Estimated by a model fitted to DFT

| Compound | System | Theory | Binding energy (positive if they attract) (As_O(-1) + N_i(-1) → As_O–N_i(-2)) [eV] |
|---|---|---|---|
| m-HfO2 | As–N complex (As_O–N_i) | ML-HSE06 hybrid DFT | 0.17 |